At the ML-r²SCAN level, Al$_2$Ni$_2$Mg (#127) shows an interband ε$_2$ at 2 eV of 23.

According to ML-r2SCAN+rVV10, RhLa$_2$Si (#160) has an interband ε$_2$ at 2 eV of 16.

At the ML-r²SCAN level, Al$_3$Si (#12) shows an interband ε$_2$ at 2 eV of 28.

At the ML-r²SCAN level, La$_2$Mg$_4$GeBi (#164) shows an interband ε$_2$ at 2 eV of 19.